Task: estimate the ML-r²SCAN result for crystalline Ag3Pt on amorphous Al2O3 (remark: a learned potential made the glass).
Answer: rigid work of separation 0.72 J m⁻²

Q: What does ML-r²SCAN give for Ru$_3$Hf on amorphous Al$_2$O$_3$ (remark: a learned potential made the glass)?
A: The rigid work of separation is 2.40 J m⁻².